Estimates for ideal, clean interfaces

orthorhombic NiGe (011) deposited on tetragonal GeO₂ (101) / estimated r²SCAN+rVV10 (remark: this method failed a lab check: work of separation) / work of separation W_sep 1.08 J/m^2
cubic V₃Si (111) deposited on cubic Li₂S (111) / estimated r²SCAN+rVV10 (remark: this method failed a lab check: work of separation) / work of separation W_sep 1.63 J/m^2
P-43m Cu3TaSe4(100) on P42/mmc PtS(101) / estimated r²SCAN+rVV10 / work of separation W_sep 0.57 J/m^2
F-43m GaP(110) on P63mc PbI2(0001) / estimated r²SCAN+rVV10 / work of separation W_sep 0.19 J/m^2
orthorhombic Ti₉Se₂ (010) deposited on tetragonal KInTe₂ (110) / estimated r²SCAN+rVV10 (remark: this method failed a lab check: work of separation) / work of separation W_sep 1.49 J/m^2
orthorhombic CoGe₂ (110) deposited on cubic Ta (110) / estimated r²SCAN+rVV10 / work of separation W_sep 4.58 J/m^2
CuPd(110) on Ta-ended Ta2B(001) (CuAl2 structure) / estimated r²SCAN+rVV10 (remark: this method has passed no lab check, and failed one on pairs that react) / work of separation W_sep 4.68 J/m^2
hexagonal WC (101̄0) deposited on cubic Co₂FeSi (111) / estimated r²SCAN+rVV10 / work of separation W_sep 5 J/m^2
rhombohedral NaNO₃ (101̄1) deposited on monoclinic Lu₂WO₆ (100) / estimated r²SCAN+rVV10 / work of separation W_sep 1.27 J/m^2
Fm-3m AgBr(110) on F-43m CdTe(110) / estimated r²SCAN+rVV10 / work of separation W_sep 0.45 J/m^2
Pbcn Rh2O3(100) on I-42m Cu2ZnGeS4(110) / estimated r²SCAN+rVV10 / work of separation W_sep 0.96 J/m^2
monoclinic NbAs₂ (201̄) deposited on cubic Co₂MnGa (110) / estimated r²SCAN+rVV10 / work of separation W_sep 2.71 J/m^2
cubic SrZrO₃ (110) deposited on orthorhombic SrHfO₃ (001) / estimated r²SCAN+rVV10 / work of separation W_sep 3.24 J/m^2
tetragonal MnGa (001) deposited on orthorhombic PdGe (011) / estimated r²SCAN+rVV10 / work of separation W_sep 2.67 J/m^2
cubic SrTe (100) deposited on cubic HgF₂ (111) / estimated r²SCAN+rVV10 / work of separation W_sep 1.38 J/m^2
monoclinic HfO₂ (111) deposited on monoclinic TaON (111) / estimated r²SCAN+rVV10 / work of separation W_sep 2.81 J/m^2
cubic NdCd (110) deposited on tetragonal Ni₃P (110) / estimated r²SCAN+rVV10 / work of separation W_sep 2.72 J/m^2
Pm-3m RuAl(110) on P2/c InNbO4(110) / estimated r²SCAN+rVV10 (remark: this method failed a lab check: work of separation) / work of separation W_sep 1.9 J/m^2
tetragonal Ta₂B (101) deposited on cubic Rh (100) / estimated r²SCAN+rVV10 / work of separation W_sep 5.75 J/m^2
Be (0001) deposited on Li₂O (111) (antifluorite type) / estimated r²SCAN+rVV10 (remark: this method failed a lab check: a work of adhesion's change between two substrates) / work of separation W_sep 0.63 J/m^2
Fm-3m LaTe(100) on Fm-3m CdF2(111) / estimated r²SCAN+rVV10 (remark: this method failed a lab check: work of separation) / work of separation W_sep 1.05 J/m^2
I4/mmm Pt2Si(101) on R3m CsGeI3(11-20) / estimated r²SCAN+rVV10 (remark: this method failed a lab check: work of separation) / work of separation W_sep 0.77 J/m^2
W(110) on Re-ended ReB2(0001) (rhenium diboride structure) / estimated r²SCAN+rVV10 (remark: this method has passed no lab check, and failed one on pairs that react) / work of separation W_sep 6.91 J/m^2
rhombohedral Cs₂O (0001) deposited on orthorhombic ZrO₂ (100) / estimated r²SCAN+rVV10 / work of separation W_sep 0.48 J/m^2
TiSi₂ (010) (Fddd) deposited on cubic PdAs₂ (111) / estimated r²SCAN+rVV10 / work of separation W_sep 2.63 J/m^2
tetragonal FePt (101) deposited on hexagonal PtSb (101̄0) / estimated r²SCAN+rVV10 / work of separation W_sep 1.97 J/m^2
cubic Ac (110) deposited on monoclinic MoO₂ (010) / estimated r²SCAN+rVV10 / work of separation W_sep 2.37 J/m^2
orthorhombic K₂SO₄ (100) deposited on hexagonal K₃P (101̄0) / estimated r²SCAN+rVV10 / work of separation W_sep 0.57 J/m^2
cubic YIr₂ (110) deposited on tetragonal Ir₃Si (001) / estimated r²SCAN+rVV10 / work of separation W_sep 4.78 J/m^2
P-6m2 NbN(10-10) on Fm-3m Co(111) / estimated r²SCAN+rVV10 / work of separation W_sep 3.34 J/m^2
cubic RbI (100) deposited on trigonal SnS₂ (0001) / estimated r²SCAN+rVV10 / work of separation W_sep 0.19 J/m^2
I4/mmm In(101) on Cmcm HfSi2(001) / estimated r²SCAN+rVV10 / work of separation W_sep 1.43 J/m^2